Neural-network predictions.

[ML-HSE06+SOC] In0.3125Al0.6875As/In0.25Ga0.75As on InP0.8125Sb0.1875(001) (remark: this method failed a lab check): electron barrier from the first layer into the second = -0.74 eV
[ML-r2SCAN with HSE06 band edges] PtSn on Si(110), with segregated As (remark: this method failed a lab check): electron barrier = 0.50 eV
[ML-r2SCAN+rVV10 with HSE06 band edges] Cmcm ZrSi2(010) on P42/mnm GeO2(100) (remark: this method failed a lab check): electron barrier = -0.12 eV
[ML-r2SCAN] monoclinic C₅H₆N₄O₃ in P2₁/c, no. 14, carbon–hydrogen anti-site defect pair, charge: 0: energy to exchange two nearby atoms = 1.07 eV
[ML-r2SCAN+rVV10 with HSE06 band edges] orthorhombic NbS₄Tb in Cmm2, no. 35, interstitial Tb (remark: further charges may be stable; 4f levels left out): transition level above valence band (0/-1) = 1.43 eV
[ML-r2SCAN+rVV10] amorphous W₀.₅₆Si₀.₄₄O₂.₃₇₃N₀.₁₂₅ (remark: a learned potential made the glass): density = 4.41 g/cm³
[ML-r2SCAN] Y4MnOS6 in C2/c: hole mass = 3.4 m_e
[ML-r2SCAN+D4] monoclinic ClGaO₂Sr in C2/m, no. 12: estimated band gap = 4.33 eV
[ML-r2SCAN] amorphous Ge₂₇Sb₂₅S₃₁Se₁₇ (remark: a learned potential made the glass): static dielectric constant = 19.3
[an ML model of a calculation of effective masses (r2SCAN on HSE06's structure, without spin-orbit coupling)] tuite (tricalcium phosphate): mean hole mass = 2.72 mₑ
[ML-r2SCAN] monoclinic F₂Nb₂O₇Pr₂ in C2/m, no. 12 (remark: without LO-TO splitting): highest zone-center phonon frequency = 868 cm-1
[ML-LDA] monoclinic DyIn₈Pt₁₂RhTi in C2/m, no. 12 (remark: 4f levels left out): estimated band gap = 0.00 eV
[ML-r2SCAN] tetragonal Au₅Co₃ in P4/mmm, no. 123, neutral vacant Co site, Co-rich: formation energy = 0.57 eV
[ML-r2SCAN] amorphous SiO2/HfO2 with an oxide layer of 75% Pr and 25% B (remark: a learned potential made the glass; this method failed a lab check; the HfO2 is largely crystalline): threshold shift = -0.509 V
[ML-r2SCAN+rVV10] 1L WS₂ on a TiN(100) electrode: unrelaxed work of separation = 0.66 J/m²
[ML-r2SCAN] orthorhombic AsAu₅Ba₆ in Immm, no. 71: plasma frequency = 2.76 eV
[ML-r2SCAN] monoclinic Ag₂BLa₄ in C2/m, no. 12: plasma frequency = 2.42 eV
[ML-r2SCAN+rVV10] amorphous Ge₂₉Se₃₄Te₃₇ (remark: a learned potential made the glass): density = 4.83 g/cm³
[an ML model of a dielectric-dependent hybrid+SOC] junction between Ag₀.₅K₀.₅NbO₃ and AgNbO₃, (001) orientation, at the in-plane lattice constant of SrSn₀.₅Ti₀.₅O₃ (remark: this method failed a lab check): hole barrier from the first layer into the second = -0.41 eV
[ML-r2SCAN+rVV10 with HSE06 band edges] Fm-3m RbF(100) on Pnma CaTiO3(010): valence offset (film less substrate) = -2.65 eV
[ML-r2SCAN+rVV10 with HSE06 band edges] HgCdO₂(111̄) (C2/m)/AgScSe₂(101̄0) (P3̄m1) interface: valence offset (film less substrate) = -1.60 eV
[ML-r2SCAN+rVV10] bilayer TaRuTe4 (remark: this method failed a lab check): work of separation = 0.365 J/m²
[ML-r2SCAN with HSE06 band edges] film of LaH₂ on 3C-SiC(001) (remark: this method failed a lab check): electron barrier = 0.44 eV
[ML-r2SCAN+rVV10 with HSE06 band edges] AlO₂H(100) (Pnma)/Te₂SO₇(110) (Pmn2₁) interface, lattice match 3: valence offset (film less substrate) = 0.08 eV
[ML-r2SCAN with HSE06 band edges] orthorhombic NO₃PSr₂ in Pnma, no. 62, O-site F, under the most favorable growth conditions for the defect (remark: further charges may be stable): formation energy with Fermi level in mid gap = 1.56 eV
[ML-r2SCAN] orthorhombic Cd₂Na₃O₆Sb in Fddd, no. 70: electronic permittivity = 3.59
[ML-r2SCAN] film of LaOs₂ on β-Ga₂O₃(2̄01): interface energy = -3.23 J/m²
[ML-r2SCAN] orthorhombic Co₄Ge₇Ni₁₉ in C222₁, no. 20, (401) surface plane: surface energy = 1.82 J/m2
[ML-r2SCAN+rVV10 with HSE06 band edges] Na₂PtO₂(001) (Immm)/Ba₂ZnAs₂(110) (Ibam) interface: valence offset (film less substrate) = -1.54 eV
[ML-r2SCAN] monoclinic Fe₂InSc₂ in C2/m, no. 12: plasma frequency = 2.16 eV
[ML-r2SCAN] orthorhombic Ge₄Sc₃Zr₄ in Immm, no. 71: phonon-limited resistivity at 300 K = 75 μΩ cm
[ML-r2SCAN] monoclinic O₁₂Pd₃Ra₄Th in P2₁, no. 4: mean electron effective mass = 6.4 m_e